Values estimated by a neural network for materials that may not exist.

SrFeSe3 (C2/m) by ML-HSE -> high-frequency dielectric constant 9.1
Ba4Nb2O9 (R-3) by ML-r²SCAN -> high-frequency dielectric constant ε_∞ (r2SCAN) 3.96
HgBeO2 (I-42d, tetragonal) by ML-HSEsol -> high-frequency dielectric constant 5.03
Ba4SnP4 (P-43n) by ML-r²SCAN -> high-frequency dielectric constant 8.01
Li3(TeO3)(OH) (P21/m) by ML-HSE -> high-frequency dielectric constant 2.81
MgSi2B2O8 (P-1) by ML-r²SCAN -> high-frequency dielectric constant ε_∞ (r2SCAN) 2.85
La4C3 (I-43d, cubic) by ML-HSE -> high-frequency dielectric constant 13.8
BaCs2SnO4 (C222_1, orthorhombic) by ML-r²SCAN -> high-frequency dielectric constant ε_∞ (r2SCAN) 3.33
GdCuAg3Br7 (P-1, triclinic) by ML-HSE -> high-frequency dielectric constant 4.12
Y3Ga5SiO14 (P-4) by ML-r²SCAN -> high-frequency dielectric constant 3.59
NiHfTi12O28 (C2/m) by ML-HSE06, on the structure from r2SCAN+U -> high-frequency dielectric constant 6.18
Ra2Sn7O16 (R-3, rhombohedral) by ML-r²SCAN -> high-frequency dielectric constant ε_∞ (r2SCAN) 3.74
In3ScS6 (R-3, rhombohedral) by ML-HSE -> high-frequency dielectric constant 6.92
SrLiCa2H2Cl5 (P2_1, monoclinic) by ML-r²SCAN -> high-frequency dielectric constant 2.96
Ba4SnTi3Ge4O20 (P-1) by ML-r²SCAN -> high-frequency dielectric constant ε_∞ (r2SCAN) 3.91
La3AgSnSe7 (P63) by ML-r2SCAN and r2SCAN+rVV10 -> high-frequency dielectric constant 8.01
TlLiThSe3 (Cmcm) by ML-HSE -> high-frequency dielectric constant 6.32
CaRh2Se4 (Pnma, orthorhombic) by ML-HSE -> high-frequency dielectric constant 13.3
NdGaGe2O7 (P21/c) by ML-HSE -> high-frequency dielectric constant 3.40
MoC4O4F6 (P-1, triclinic) by ML-r2SCAN+U and HSE06 -> high-frequency dielectric constant 2.41
C13H17FO2 (C2, monoclinic) by ML-r²SCAN -> high-frequency dielectric constant ε_∞ (r2SCAN) 2.53
Zn3(CO3)2 (C2/c, monoclinic) by ML-r²SCAN -> high-frequency dielectric constant 3.13
BaAg(SeO3)2 (C2/c) by ML-r²SCAN -> high-frequency dielectric constant ε_∞ (r2SCAN) 4.05
KCd(NO2)3 (R3, rhombohedral) by ML-HSE -> high-frequency dielectric constant 2.56
NaHgI3 (Cmc21) by ML-HSE06, on the structure from r2SCAN+rVV10 -> electronic contribution to the relative permittivity at the HSE06 level 4.19
Na2CaHfH8 (I-4) by ML-HSE -> high-frequency dielectric constant 3.76
RuSbTe (P21/c) by ML-r²SCAN -> high-frequency dielectric constant 20.1
orthorhombic perovskite terbium scandate by ML-r²SCAN -> high-frequency dielectric constant ε_∞ (r2SCAN) 4.37
NaY2GaHg2W4Se12 (P2_1/c, monoclinic) by ML-r²SCAN -> high-frequency dielectric constant ε_∞ (r2SCAN) 9.5
KY6Sc2CrSnS16 (P-1, triclinic) by ML-HSE -> high-frequency dielectric constant 5.39
Zn5SnTe6 (C2/m, monoclinic) by ML-HSE -> high-frequency dielectric constant 9.7
CuIrF6 (P-1, triclinic) by ML-r2SCAN and HSE06 -> high-frequency dielectric constant 3.12